Estimated by a model fitted to DFT

monoclinic HfO2 (P21/c), Be on Hf's site next to C on O's site by ML-predicted DFT-HSE06 (remark: shallow levels aren't counted) → (2+/0) defect level above the top of the valence band 3.51 eV